Machine-learning estimates, not calculations

At the estimated r2SCAN+rVV10 level, Pnnm CuSe2(010) on P-4m2 CdZnTe2(100) [zincblende (110)] (remark: this method failed a lab check: work of separation) shows a work of separation W_sep of 0.3 J m-2.
At the estimated r2SCAN+rVV10 level, I4/mcm Zr2Ni(110) on P63/mmc Be(0001) shows a work of separation W_sep of 3.3 J m-2.
At the estimated r2SCAN+rVV10 level, Pm-3m SmRh(111) on F-43m ScNiBi(110) (remark: this method failed a lab check: work of separation) shows a work of separation W_sep of 2.5 J m-2.
At the estimated r2SCAN+rVV10 level, Pm-3m ZrRu(100) on P6422 TaSi2(0001) shows a work of separation W_sep of 4.9 J m-2.
At the estimated r2SCAN+rVV10 level, a tetragonal YSi2(103)/rhombohedral Ca2PI(10-14) stack (remark: this method failed a lab check: work of separation) shows a work of separation W_sep of 0.6 J m-2.
At the estimated r2SCAN+rVV10 level, Pm-3m VIr3(111) on P63/mmc Re(10-10) shows a work of separation W_sep of 6.2 J m-2.
At the estimated r2SCAN+rVV10 level, a cubic Si(110)/orthorhombic Sb2S3(101) stack shows a work of separation W_sep of 1.3 J m-2.
According to estimated r2SCAN+rVV10, a hexagonal Mg(10-11)/rock-salt NiO(100) stack (remark: this method failed a lab check: work of separation) has a work of separation W_sep of 0.9 J m-2.
According to estimated r2SCAN+rVV10, Fm-3m SrSe(100) on Fm-3m GeTe(110) has a work of separation W_sep of 0.4 J m-2.
At the estimated r2SCAN+rVV10 level, P6/mmm NbAu2(10-10) on I-4 ZnIn2Te4(100) (remark: this method failed a lab check: work of separation) shows a work of separation W_sep of 1.9 J m-2.
At the estimated r2SCAN+rVV10 level, a hexagonal Hf(0001)/B2 ErMg(110) stack shows a work of separation W_sep of 2.8 J m-2.
According to estimated r2SCAN+rVV10, a cubic Rb3AuO(110)/tetragonal CuInS2(110) stack has a work of separation W_sep of 0.9 J m-2.
At the estimated r2SCAN+rVV10 level, a rhombohedral InF3(10-11)/Ruddlesden-Popper Ba2ZrS4(001) stack shows a work of separation W_sep of 1.3 J m-2.
According to estimated r2SCAN+rVV10, a monoclinic Nb2Se3(10-1)/pyrite-type PdAs2(110) stack has a work of separation W_sep of 0.6 J m-2.
According to estimated r2SCAN+rVV10, PbO(001) (litharge type) covered by Ga(010) (remark: this method failed a lab check: a work of adhesion's change between two substrates) has a work of separation W_sep of 0.4 J m-2.
According to estimated r2SCAN+rVV10, a rhombohedral SrNiF6(10-10)/monoclinic TiS3(10-1) stack has a work of separation W_sep of 0.4 J m-2.
According to estimated r2SCAN+rVV10, a hexagonal TaB2(0001)/tetragonal CoPt(100) stack has a work of separation W_sep of 5.9 J m-2.
According to estimated r2SCAN+rVV10, a hexagonal MoC(10-10)/perovskite CaSnO3(010) stack (remark: this method failed a lab check: work of separation) has a work of separation W_sep of 2.3 J m-2.
At the estimated r2SCAN+rVV10 level, a MAX-phase Ti2AlN(0001)/orthorhombic LiC(011) stack (remark: this method failed a lab check: work of separation) shows a work of separation W_sep of 2.5 J m-2.
According to estimated r2SCAN+rVV10, CuAu(101) on N-ended MoN(11−20) (δ-MoN structure) (remark: this method has passed no lab check, and failed one on pairs that react) has a work of separation W_sep of 1.6 J m-2.
According to estimated r2SCAN+rVV10, Pm-3m PrCd(110) on R-3m Bi(0001) has a work of separation W_sep of 1.2 J m-2.
At the estimated r2SCAN+rVV10 level, a hexagonal Ru(10-11)/rhombohedral Sb(0001) stack shows a work of separation W_sep of 2.6 J m-2.
At the estimated r2SCAN+rVV10 level, PbWO4(001) (scheelite type) covered by Pb(001) (remark: this method failed a lab check: a work of adhesion's change between two substrates) shows a work of separation W_sep of 0.4 J m-2.
According to estimated r2SCAN+rVV10, a cubic Mg2Sn(110)/orthorhombic HfGeTe4(010) stack has a work of separation W_sep of 0.5 J m-2.
At the estimated r2SCAN+rVV10 level, a trigonal Ag2F(01-11)/cubic BeSe(110) stack (remark: this method failed a lab check: work of separation) shows a work of separation W_sep of 1 J m-2.
According to estimated r2SCAN+rVV10, a hexagonal Na3As(10-10)/rhombohedral BaNiF6(11-20) stack has a work of separation W_sep of 2.1 J m-2.
At the estimated r2SCAN+rVV10 level, an orthorhombic CoB(210)/cubic CdS(110) stack (remark: this method failed a lab check: work of separation) shows a work of separation W_sep of 1.2 J m-2.
According to estimated r2SCAN+rVV10, a C15 ZrW2(110)/cubic ZrMo2(110) stack has a work of separation W_sep of 6.8 J m-2.
At the estimated r2SCAN+rVV10 level, a C15 LuIr2(100)/pyrite-type PdAs2(100) stack shows a work of separation W_sep of 2.9 J m-2.
At the estimated r2SCAN+rVV10 level, a B2 ErMg(111)/tetragonal NbAs(001) stack shows a work of separation W_sep of 3.4 J m-2.
At the estimated r2SCAN+rVV10 level, a cubic LuPd(110)/cubic CdSe(110) stack (remark: this method failed a lab check: work of separation) shows a work of separation W_sep of 1.7 J m-2.
According to estimated r2SCAN+rVV10, a monoclinic TaAs2(20-1)/monoclinic HfO2(10-1) stack (remark: this method failed a lab check: work of separation) has a work of separation W_sep of 1.3 J m-2.